* La22.1Hf9Al4.5Nb1.9O62.5 glass: ML-r²SCAN+rVV10 (remark: a learned potential made the glass) energy of formation -3.65 eV/atom
* Te23P7Ca3.3O66.7 glass: ML-r²SCAN+rVV10 (remark: a learned potential made the glass) energy of formation -1.55 eV/atom
* amorphous B70Pb28Sc2 oxide: ML-r²SCAN+rVV10 (remark: a learned potential made the glass) energy of formation -2.27 eV/atom
* La25.1Hf12.4O62.5 glass: ML-r²SCAN+rVV10 (remark: a learned potential made the glass) energy of formation -3.74 eV/atom
* indium-sulfur glass (71 at.% In and 29 at.% S): ML-r²SCAN+rVV10 (remark: a learned potential made the glass) energy of formation -0.26 eV/atom
* silicon-tellurium-sulfur glass (38 at.% Si, 21 at.% Te and 41 at.% S): ML-r²SCAN+rVV10 (remark: a learned potential made the glass) energy of formation -0.37 eV/atom
* Ge13.9Si11.8In9.1O65.2 glass: ML-r²SCAN+rVV10 (remark: a learned potential made the glass) energy of formation -2.14 eV/atom
* La23.4Ti11.3Al3O62.3 glass: ML-r²SCAN+rVV10 (remark: a learned potential made the glass) energy of formation -3.62 eV/atom
* iron-silicon-nitrogen-hydrogen glass (55 at.% Fe, 27 at.% Si, 13 at.% N and 5 at.% H, mass density 2.098 g cm⁻³): ML-r²SCAN+rVV10 (remark: a learned potential made the glass) energy of formation 0.06 eV/atom
* amorphous Ga46Zn40In14 oxide: ML-r²SCAN+rVV10 (remark: a learned potential made the glass) energy of formation -1.81 eV/atom
* Si32.2Zr4.7B1.9O30.6N30.6 glass: ML-r²SCAN+rVV10 (remark: a learned potential made the glass) energy of formation -1.98 eV/atom
* germanium-silicon-antimony glass (9 at.% Ge, 43 at.% Si and 48 at.% Sb): ML-r²SCAN+rVV10 (remark: a learned potential made the glass) energy of formation 0.20 eV/atom
* amorphous Mo59Si41 oxide: ML-r²SCAN+rVV10 (remark: a learned potential made the glass) energy of formation -2.50 eV/atom
* silver-antimony-selenium glass (5 at.% Ag, 19 at.% Sb and 76 at.% Se): ML-r²SCAN+rVV10 (remark: a learned potential made the glass) energy of formation -0.02 eV/atom
* glassy tungsten-lanthanum (74 at.% W and 26 at.% La): ML-r²SCAN+rVV10 (remark: a learned potential made the glass) energy of formation 0.49 eV/atom
* glassy iron-cobalt-niobium-phosphorus (54 at.% Fe, 25 at.% Co, 15 at.% Nb and 6 at.% P): ML-DFT (r2SCAN) (remark: a learned potential made the glass) energy of formation 0.02 eV/atom